Estimated by a model fitted to DFT

[ML-estimated HSE] 4H-SiC, complex formed by a silver-on-silicon substitution and a gallium-on-carbon substitution (remark: shallow levels aren't counted): ε(2+/+) − E_v = 0.1 eV
[estimated HSE] ferroelectric orthorhombic HfO₂, complex formed by an iodine-on-oxygen substitution and a scandium-on-hafnium substitution: association energy (isolated defects minus complex) for neutral pair from neutral constituents = 5.23 eV